Crystal	Functional	Density (d) [g/cc]
Al2O3-SiO2-Ta2O5 glass (molar ratio 57.5:33.3:9.2)	an ML model of a learned potential	3.46
Si0.75Al0.25O1.68N0.13 glass	an ML model of a learned potential	2.38
La0.67Si0.33O1.36N0.2 glass	an ML model of a learned potential	5.33
Si0.85Ti0.11Al0.04O1.67N0.21 glass	an ML model of a learned potential	2.38
amorphous Si26Ge16S58	an ML model of a learned potential	2.10
SiO2-La2O3-Y2O3-Al2O3 glass (molar ratio 59.2:19:14.1:7.7)	an ML model of a learned potential	4.22
Se49Ge25Ta14Si12 glass	an ML model of a learned potential	4.69
amorphous S60Al27Ti13 oxynitride with 12% N	an ML model of a learned potential	2.94
Se46As27Ge14Te13 glass	an ML model of a learned potential	4.38
S62Sb19As19 glass	an ML model of a learned potential	3.46
SiO2-Y2O3 glass (molar ratio 93:7)	an ML model of a learned potential	2.52
S83As14Ge3 glass	an ML model of a learned potential	2.34
GeO2-Ta2O5 glass (molar ratio 71:29)	an ML model of a learned potential	4.87
Ga34Sb31Te22S13 glass	an ML model of a learned potential	5.21
SiO2-Ta2O5-TiO2 glass (molar ratio 88:4.7:7.3)	an ML model of a learned potential	2.66
Se51As38Si11 glass	an ML model of a learned potential	3.88
Se42Ge38As20 glass	an ML model of a learned potential	4.58
amorphous Ga71Y29 oxide	an ML model of a learned potential	4.55
Se58Sb23As19 glass	an ML model of a learned potential	4.80
Te82Si9Ga9 glass	an ML model of a learned potential	5.25
Si0.65Mg0.35O0.82N0.55 glass	an ML model of a learned potential	2.76
amorphous Al44La38Si12Ti6 oxide	an ML model of a learned potential	4.37
SiO2-Sc2O3 glass (molar ratio 71.8:28.2)	an ML model of a learned potential	2.84
Te51Sb23Se19Si7 glass	an ML model of a learned potential	5.33